Be2Sn2AsP3 (#5), Se on the P site
functional: an ML model of the study of a defect (r²SCAN, against HSE06's band edges)
remark: further charges may be stable
defect formation energy at mid-gap under the most favorable growth conditions: 1.05 eV